# Estimates from a network trained on simulations for known or invented materials (not simulated directly)

ML-r2SCAN+U gives Bi₄FeGa₃O₁₂ (R3c) an estimated band gap of 2.8 eV.
ML-r2SCAN with hybrid band edges predicts that amorphous Hf0.8Al0.2O1.9 on monolayer MoS2 (remark: a learned potential made the glass; this method failed a lab check) has an electron injection barrier of 2.4 eV.
ML-DFT (r2SCAN) gives the (100) surface of GaTiO3F (P4/m) an E_vac − E_VBM of 8.1 eV.
ML-r2SCAN+U gives SrCaMnWO₆ (F4̄3m) a valence-band hole effective mass of 5 m₀.